| formula | functional | remark | electron barrier [eV] |
|---|---|---|---|
| cubic YZn(100) contact on monoclinic Al2Ge2O7(110) | ML-r2SCAN+rVV10 with HSE06 band edges | this method failed a lab check | 0.58 |
| cubic NdSe(100) contact on cuprite Cu2O(110) | ML-r2SCAN+rVV10 with HSE06 band edges | this method failed a lab check; 4f levels left out | 0.38 |
| cubic ThN(111) contact on cubic HfO2(111), lattice match 2 | ML-r2SCAN+rVV10 with HSE06 band edges | this method failed a lab check | 0.98 |
| hexagonal Mg(0001) contact on rhombohedral KLaO2(0001) | ML-r2SCAN+rVV10 with HSE06 band edges | this method failed a lab check | 4.46 |
| hexagonal Zr3Al3C5(0001) contact on tetragonal AlInAs2(001) [zincblende (100)] | ML-r2SCAN+rVV10 with HSE06 band edges | this method failed a lab check | 0.55 |
| hcp Lu(10-10) contact on rock-salt LiF(100) | ML-r2SCAN+rVV10 with HSE06 band edges | this method failed a lab check | 4.03 |
| cubic RhSi(100) contact on orthorhombic Ca2SnO4(010) | ML-r2SCAN+rVV10 with HSE06 band edges | this method failed a lab check | 1.17 |
| pyrochlore Bi2Ir2O7(100) contact on monoclinic LaNbO4(110) | ML-r2SCAN+rVV10 with HSE06 band edges | this method failed a lab check | 2.60 |
| P213 PtAl(100) on P3121 GeO2(10-10) | ML-r2SCAN+rVV10 with HSE06 band edges | this method failed a lab check | 1.46 |
| hexagonal LaCu2(10-11) contact on orthorhombic BaPdS2(010) | ML-r2SCAN+rVV10 with HSE06 band edges | this method failed a lab check | -0.03 |
| tetragonal Mn2Au(001) contact on cuprite Cu2O(110) | ML-r2SCAN+rVV10 with HSE06 band edges | this method failed a lab check | 0.75 |
| tetragonal NbAs(001) contact on monoclinic Ta2O5(100) | ML-r2SCAN+rVV10 with HSE06 band edges | this method failed a lab check | 0.69 |
| rock-salt InTe(100) contact on tetragonal BaWO4(001) | ML-r2SCAN+rVV10 with HSE06 band edges | this method failed a lab check | 2.20 |
| hexagonal NbSi2(0001) contact on rock-salt MgO(100) | ML-r2SCAN+rVV10 with HSE06 band edges | this method failed a lab check | 2.78 |
| Fm-3m HfN(100) on Fm-3m MgO(100), fit 2 | ML-r2SCAN+rVV10 with HSE06 band edges | this method failed a lab check | 1.72 |
| Fm-3m NbN(100) on P42/nmc HfO2(100), fit 3 | ML-r2SCAN+rVV10 with HSE06 band edges | this method failed a lab check | 1.86 |